Read every value below as a machine-learned estimate of what the stated method would give, not as a calculation or measurement. Some random noise has been added.

ML-predicted r2SCAN meta-GGA | the tellurium-on-Si substitution at the interface that Si (001) forms with Os (hcp) (remark: an idealized interface) | interfacial segregation energy (energy at the preferred interface site, taking the semiconductor interior as zero) | -2.9 eV
The interface segregation energy (referenced to the dopant inside the semiconductor, negative if the best interface site attracts it) that ML-predicted r2SCAN meta-GGA assigns to an extra boron atom between lattice sites in the interfacial region of Sb (arsenic type)/Si (111) (remark: an idealized interface) is -2.6 eV.
The ML-predicted r2SCAN meta-GGA prediction for the interface segregation energy (referenced to the dopant inside the semiconductor, negative if the best interface site attracts it) of substitutional carbon on the Si site at the interface between a-Al2O3 and Si3Ge (001) (remark: an idealized interface; a learned potential made the glass) is -0.88 eV.
Result for sulfur occupying one Si site at the Si (001) face beneath a layer of NbRh3 (remark: an idealized interface), ML-predicted r2SCAN meta-GGA level, segregation energy per atom (most stable interface position minus a position inside the semiconductor): -1.9 eV.
For the segregation energy (dopant energy at the best interface site minus that inside the semiconductor) of an interstitial oxygen atom at the buried interface of ScCu2Ga-covered Ge (001) (remark: an idealized interface), ML-predicted r2SCAN meta-GGA yields -2.75 eV.
ML-predicted r2SCAN meta-GGA dopant segregation energy (best interface site relative to the semiconductor interior, negative if the interface is preferred) for the a-Y0.8Sr0.2O1.4/Si (001) interface with one niobium atom in an interstitial position (remark: an idealized interface; a learned potential made the glass): -0.43 eV.
For an interface between a-Ta0.9Nb0.1O2.5 and Si (001) containing a single silver interstitial (remark: an idealized interface; a learned potential made the glass), the dopant segregation energy expected from ML-predicted r2SCAN meta-GGA is -0.7 eV.
For one silver atom in an interstitial position at the interface between HfGe and Ge (110) (remark: an idealized interface), we find the ML-predicted r2SCAN meta-GGA segregation energy (minimum dopant energy over interface sites minus its energy within the semiconductor) to be -1.7 eV.
The value we adopt for the ML-predicted r2SCAN meta-GGA segregation energy (best interface site versus semiconductor bulk, negative values favour pile-up) of the Re (hcp)/Si (001) interface with one platinum atom in an interstitial position (remark: an idealized interface) is about -3.0 eV.
Next is a substitutional indium atom at the interface of Ni3Ge (Cu3Au type) on Si (110) (remark: an idealized interface), where ML-predicted r2SCAN meta-GGA puts the interface segregation energy (referenced to the dopant inside the semiconductor, negative if the best interface site attracts it) at -1.4 eV.
At the ML-predicted r2SCAN meta-GGA level, the segregation energy per dopant atom for silicon on the Ge sublattice at the Ge (001) face beneath a layer of a-HfO2 (remark: an idealized interface; a learned potential made the glass) is -1.62 eV.
At the ML-predicted r2SCAN meta-GGA level, the interfacial segregation energy for interstitial cobalt in the interfacial region of PtGe2/Si (110) (remark: an idealized interface) is -1.9 eV.
Within ML-predicted r2SCAN meta-GGA, the minimum segregation energy (interface minus semiconductor interior, at the most favourable site) for gallium on the Si sublattice at the interface that Si (111) forms with PtGa2 (remark: an idealized interface) comes to about -0.7 eV.
The ML-predicted r2SCAN meta-GGA data give the bulk-to-interface segregation energy for a substitutional zinc atom located at the SiGe (001)/V5Si3 (relaxed from COD 1539602) boundary (remark: an idealized interface) as -1.24 eV.
In the ML-predicted r2SCAN meta-GGA description of an interface between W and SiGe (110) containing the gallium-on-Si substitution (remark: an idealized interface), the interfacial dopant segregation energy is -0.5 eV.
In this work, the energy of segregation (dopant at the optimal interface site minus dopant in the semiconductor) for one tellurium atom in place of a host Si atom where HfRu meets Si (001) (remark: an idealized interface) at the ML-predicted r2SCAN meta-GGA level is about -1.4 eV.
The minimum segregation energy (interface minus semiconductor interior, at the most favourable site) for the selenium-on-Si substitution at the junction of a-Sn0.6Zn0.4O1.6 and Si (001) (remark: an idealized interface; a learned potential made the glass), according to ML-predicted r2SCAN meta-GGA, is about -1.72 eV.
